Estimates for ideal, clean interfaces

## cubic HfN (100)/hexagonal MoS2 (0001) interface
ML-estimated r2SCAN+rVV10 results
remark: this method failed a lab check: work of separation
work of separation (WoS): 1.21 J m-2

## MoSi2-type TaNi2 (112)/cubic Pd3Sn (100) interface
ML-estimated r2SCAN+rVV10 results
work of separation (WoS): 4.54 J m-2